{"compound": "BaSrZn2Ge2", "space_group": "P-3m1, No. 164", "method": "ML-DFT (r2SCAN)", "bulk modulus [GPa]": 47}
{"compound": "Ba2AlAsSe5", "space_group": "Pnma, No. 62", "method": "ML-r²SCAN+rVV10", "bulk modulus [GPa]": 31}
{"compound": "Mg3ZrTi8", "space_group": "R3m", "method": "ML-DFT (r2SCAN)", "bulk modulus [GPa]": 85}
{"compound": "YAsS3", "space_group": "R3m, No. 160", "method": "ML-r²SCAN+rVV10", "bulk modulus [GPa]": 26}
{"compound": "BaZn(CN2)2", "space_group": "I-42d, No. 122", "method": "ML-DFT (r2SCAN)", "bulk modulus [GPa]": 56}
{"compound": "LaSnC", "space_group": "P4/nmm", "method": "ML-DFT (r2SCAN)", "bulk modulus [GPa]": 66}
{"compound": "Si2ZrS4", "space_group": "C2/m, No. 12", "method": "ML-DFT (r2SCAN)", "bulk modulus [GPa]": 22}
{"compound": "Mn4CuZr5", "space_group": "P4/mmm, No. 123", "method": "ML-DFT (r2SCAN)", "bulk modulus [GPa]": 90}
{"compound": "SrCaCuF6", "space_group": "Imma", "method": "ML-DFT (r2SCAN)", "bulk modulus [GPa]": 64}
{"compound": "Y6Hf2O", "space_group": "P21/c, No. 14", "method": "ML-DFT (r2SCAN)", "bulk modulus [GPa]": 56}
{"compound": "BiMnF5", "space_group": "C2/c, No. 15", "method": "ML-DFT (r2SCAN)", "bulk modulus [GPa]": 61}
{"compound": "ScMo8", "space_group": "C2/m, No. 12", "method": "ML-DFT (r2SCAN)", "bulk modulus [GPa]": 229}
{"compound": "LaW4Zn2", "space_group": "I4/mmm, No. 139", "method": "ML-DFT (r2SCAN)", "bulk modulus [GPa]": 158}
{"compound": "Ba3SrIn2Ru4", "space_group": "P-3m1, No. 164", "method": "ML-DFT (r2SCAN)", "bulk modulus [GPa]": 31}
{"compound": "Ir2AuCu4", "space_group": "C2/m, No. 12", "method": "ML-DFT (r2SCAN)", "bulk modulus [GPa]": 202}
{"compound": "Fe3Sn6Sb", "space_group": "C2/m, No. 12", "method": "ML-DFT (r2SCAN)", "bulk modulus [GPa]": 58}
{"compound": "HfCu4Zn2", "space_group": "I4/mmm", "method": "ML-DFT (r2SCAN)", "bulk modulus [GPa]": 142}
{"compound": "ZrPd8Al2", "space_group": "Immm, No. 71", "method": "ML-DFT (r2SCAN)", "bulk modulus [GPa]": 164}
{"compound": "CaRhPd", "space_group": "Imma", "method": "ML-DFT (r2SCAN)", "bulk modulus [GPa]": 122}
{"compound": "Be2ErCu2GaO7", "space_group": "Ima2", "method": "ML-DFT (r2SCAN)", "bulk modulus [GPa]": 169}
{"compound": "Sc8Sb3Te4P", "space_group": "Cmmm, No. 65", "method": "ML-r²SCAN+rVV10", "bulk modulus [GPa]": 71}
{"compound": "CoTiSeO6", "space_group": "P-31c, No. 163", "method": "ML-r²SCAN+U", "bulk modulus [GPa]": 144}
{"compound": "Sr2NiPtAl4", "space_group": "Amm2, No. 38", "method": "ML-DFT (r2SCAN)", "bulk modulus [GPa]": 56}
{"compound": "GaNi5", "space_group": "C2/m, No. 12", "method": "ML-DFT (r2SCAN)", "bulk modulus [GPa]": 206}
{"compound": "CaPt4Ag", "space_group": "F-43m", "method": "ML-DFT (r2SCAN)", "bulk modulus [GPa]": 165}
{"compound": "Ba2Zn2Fe2NiGe2Pd", "space_group": "P4/nmm", "method": "ML-DFT (r2SCAN)", "bulk modulus [GPa]": 59}
{"compound": "Ba3RaIn2Sn2O12", "space_group": "C2/m, No. 12", "method": "ML-DFT (r2SCAN)", "bulk modulus [GPa]": 135}
{"compound": "Sc4IrAg", "space_group": "P4/mmm, No. 123", "method": "ML-DFT (r2SCAN)", "bulk modulus [GPa]": 82}
{"compound": "CaMgTi3Ir3Au2", "space_group": "Fm-3m", "method": "ML-DFT (r2SCAN)", "bulk modulus [GPa]": 152}
{"compound": "Mg11Mn2Se13", "space_group": "Immm, No. 71", "method": "ML-r²SCAN+U", "bulk modulus [GPa]": 68}
{"compound": "MgCuAl", "space_group": "P-62m, No. 189", "method": "ML-DFT (r2SCAN)", "bulk modulus [GPa]": 84}
{"compound": "Bi2CoSnO6", "space_group": "P21/c", "method": "ML-r²SCAN+U", "bulk modulus [GPa]": 153}